Surrogate-model predictions

[ML-predicted r2SCAN+rVV10] monoclinic ditellurium pentoxide (100)/silicon carbide (110) [F-43m]: interfacial work of separation = 2.23 J/m^2
[ML-predicted r2SCAN+rVV10] berlinite-structured aluminum phosphate (10−12)–beryllium(0001) interface (remark: this method failed a lab check: a work of adhesion's change between two substrates): interfacial work of separation = 0.53 J/m^2
[ML-predicted r2SCAN+rVV10] P63/mmc Tc(0001) on Pnnm FeP2(010) (remark: this method failed a lab check: work of separation): interfacial work of separation = 4.56 J/m^2
[ML-predicted r2SCAN+rVV10] orthorhombic perovskite-structured sodium tantalate (001)–cobalt aluminide (110) interface (remark: this method failed a lab check: a work of adhesion's change between two substrates): interfacial work of separation = 1.03 J/m^2
[ML-predicted r2SCAN+rVV10] cubic YbIn(110)/tetragonal iron platinum (100): interfacial work of separation = 3.26 J/m^2
[ML-predicted r2SCAN+rVV10] tetragonal lead titanate (100)/orthorhombic barium zinc fluoride (010): interfacial work of separation = 1.08 J/m^2
[ML-predicted r2SCAN+rVV10] I41md TaP(101) on F-43m ScNiSb(110) (remark: this method failed a lab check: work of separation): interfacial work of separation = 2.79 J/m^2
[ML-predicted r2SCAN+rVV10] I4/mmm Ba2ZrS4(001) on P42/mnm RuIn3(001): interfacial work of separation = 0.8 J/m^2
[ML-predicted r2SCAN+rVV10] tetragonal Ta₃B₂(110)/tetragonal TaRu(110): interfacial work of separation = 6.54 J/m^2
[ML-predicted r2SCAN+rVV10] tetragonal diiron boride (001)/hexagonal LaGa₂(0001): interfacial work of separation = 3.22 J/m^2
[ML-predicted r2SCAN+rVV10] rhombohedral RbErO₂(0001)/tetragonal magnesium silicon arsenide (001): interfacial work of separation = 0.34 J/m^2
[ML-predicted r2SCAN+rVV10] rhombohedral gallium oxide (01-12)/cubic beryllium telluride (110): interfacial work of separation = 0.71 J/m^2
[ML-predicted r2SCAN+rVV10] Pm-3m LaSn3(111) on Fm-3m CaF2(111) (remark: this method failed a lab check: work of separation): interfacial work of separation = 0.48 J/m^2
[ML-predicted r2SCAN+rVV10] cubic barium telluride (100)/tetragonal BST50(110) [perovskite (100)]: interfacial work of separation = 0.65 J/m^2
[ML-predicted r2SCAN+rVV10] germanium dioxide (100) (rutile type)–vanadium(110) interface (remark: this method failed a lab check: a work of adhesion's change between two substrates): interfacial work of separation = 4.97 J/m^2
[ML-predicted r2SCAN+rVV10] tetragonal iron palladium (101)/tetragonal zirconium monosulfide (001): interfacial work of separation = 1.41 J/m^2